These calculated values have been blurred a little, so none is exact.

In the approximate r2SCAN+rVV10 with HSE06 band edges description of ML phosphorene contacted by VS2 (remark: this method failed a lab check: a barrier's change between two contacts, against spectra), the E_c − E_F at the interface is about 1.31 eV.
Our approximate r2SCAN with HSE06 band edges estimate of the E_c − E_F at the interface for the α-Ga2O3(0001)–Ti3SiC2 interface (remark: this method failed its lab check) is about -0.83 eV.
Based on approximate r2SCAN+rVV10 with HSE06 band edges, the E_c − E_F at the interface for a hexagonal Zr(0001) contact to monoclinic LaTaO4(100) (remark: this method failed a lab check: a barrier's change between two metals on one substrate) is estimated at about 0.2 eV.
The approximate r2SCAN+rVV10 with HSE06 band edges prediction for the E_c − E_F at the interface of an α-MoB(001) contact to tetragonal PbTiO3(100) (remark: this method failed a lab check: a barrier's change between two metals on one substrate) is about 0.33 eV.
If approximate r2SCAN with HSE06 band edges is used for ScSi on Si(110), with segregated B (remark: this method failed its lab check), the resulting E_c − E_F at the interface is about -0.07 eV.
When the CdS(0001)–Au interface (remark: this method failed a lab check: a barrier's change between two contacts on one III–V crystal; this method failed a lab check: a barrier's change between two nitrides or other such compounds on Si or Ge) is treated with approximate r2SCAN with HSE06 band edges, the E_c − E_F at the interface is 0.8 eV.
According to approximate r2SCAN+rVV10 with HSE06 band edges, the E_c − E_F at the interface for a cubic PtAl(100) contact to cubic AlP(100) (remark: this method failed a lab check: a barrier's change between two metals on one substrate) equals about 1.57 eV.
